Estimates, from a fitted model

Columns: ML-estimated elastic stiffness constant C33 [GPa]; ML-estimated bulk modulus [GPa]; ML-estimated volume per atom [Å^3]; ML-estimated highest Γ-point phonon frequency [cm⁻¹]; ML-estimated heat of formation [eV atom⁻¹]
Ti0.15Zr0.85SiO4 is 430 210 10.82 1000 -3.44
Mn0.06C0.94O is 17 10 16.23 2200 -0.59
Sr3HfH3F7 is 90 56 13.93 1200 -3.13
Mg0.99Mn0.01O2H2 is 49 41 8.19 4000 -1.92
SrTaCoPd3O8 is 250 150 11.86 720 -1.82
GeC is 410 200 11.92 770 0.12
Rb2Ca3MnCl3F9 is 54 37 18.64 550 -3.22
Nd3MnBi5Sb6 is 90 57 28.4 170 -0.57